Surrogate-model predictions

Task: estimate the ML-HSE06 result for a complex of Ti substituting for Hf and Te substituting for O in polar orthorhombic hafnium oxide [Pca21, No. 29].
Answer: Eb (Te_O′′ + Ti_Hf′′ -> (Te_O–Ti_Hf)′′′′, > 0 is attractive) 0.35 eV

Task: estimate the ML-HSE06 result for a complex of S substituting for O and Na substituting for Ga in β-gallium oxide (remark: shallow levels aren't counted).
Answer: charge-state transition level (2+/0) under the CBM 2.07 eV

Task: estimate the surrogate HSE06 result for a complex of a Zn-site vacancy and Zr substituting for Zn in zinc-blende ZnTe.
Answer: Eb (Fermi energy at the valence band edge, > 0 is attractive) 0.59 eV

Q: What does ML-HSE06 give for In on Zr's site next to Si on O's site in monoclinic ZrO2 [P21/c]?
A: The Eb (Fermi energy at mid-gap, > 0 is attractive) is 1.7 eV.

Task: estimate the estimated HSE06 result for a complex of a Zn-site vacancy and antisite Zn on the Ga sublattice in monoclinic IGZO [P2/m, No. 10] (compositionally ordered alloy).
Answer: Eb (Zn_Ga′ + V_Zn^• -> (Zn_Ga–V_Zn)^×, > 0 is attractive) 0.61 eV

Task: estimate the estimated HSE06 result for a complex of Se substituting for O and Lu substituting for Y in C-type yttrium oxide.
Answer: Eb (Lu_Y^× + Se_O^•••• -> (Lu_Y–Se_O)^••••, > 0 is attractive) 0.4 eV

Q: What does ML-estimated HSE06 give for a complex of Zn substituting for Ga and W substituting for Ga in alpha-gallium nitride?
A: The Eb (W_Ga^• + Zn_Ga′ -> (W_Ga–Zn_Ga)^×, > 0 is attractive) is 0.58 eV.

Q: What does ML-estimated HSE06 give for a complex of the Mn interstitial and S substituting for O in cubic indium oxide (remark: shallow levels aren't counted)?
A: The charge-state transition level (3+/2+) referenced to the VBM is 1.33 eV.